{"formula": "Zr7Nb3AlAg2", "sg": "Pmma", "xc": "ML-r²SCAN", "rms electron group velocity at EF [×10⁵ m/s]": 2.68}
{"formula": "SeAlSn", "sg": "C2/m", "xc": "ML-r2SCAN+rVV10", "rms electron group velocity at EF [×10⁵ m/s]": 6.45}
{"formula": "Y4Pd2O", "sg": "R-3m", "xc": "ML-r²SCAN", "rms electron group velocity at EF [×10⁵ m/s]": 3.24}
{"formula": "Be5Ni", "sg": "C2/m", "xc": "ML-r²SCAN", "rms electron group velocity at EF [×10⁵ m/s]": 6.96}
{"formula": "Zn5Ag6Ir5Rh4", "sg": "P6/mmm", "xc": "ML-r²SCAN", "rms electron group velocity at EF [×10⁵ m/s]": 3.78}
{"formula": "La4Ta2Pd3Pt4Au2", "sg": "P-3m1", "xc": "ML-r²SCAN", "rms electron group velocity at EF [×10⁵ m/s]": 3.50}
{"formula": "Y2NbMn5B2", "sg": "Pnma", "xc": "ML-r²SCAN", "rms electron group velocity at EF [×10⁵ m/s]": 2.12}
{"formula": "BaAg3In", "sg": "I4mm", "xc": "ML-r²SCAN", "rms electron group velocity at EF [×10⁵ m/s]": 6.03}